Estimates, from a fitted model

# ML-estimated elastic modulus E [gigapascals]; ML-estimated thermal conductivity [W/(m K)]
BaFe4Sn2Sb10 | 114 1.46
Ag4Ge60 | 84 14.3
P21/c H2HgN5O | 20.9 1.38
In2Bi2Se7 | 39.7 0.61
Er2Yb2Y2Si6O21 | 187 4.09
Ga(OsB)2 | 336 23.1
BeGeO3 | 304 18.6
TeCs4C6N2 | 16.4 0.95